Formula & Space group & Functional & Effective mass of a hole (m*h) [m0] \\
\hline
cubic Zr3Ni3Sb4 & I-43d & ML-r²SCAN+rVV10 & 1.97 \\
monoclinic InSbSeS2 & P21/m & ML-r²SCAN+rVV10 & 0.80 \\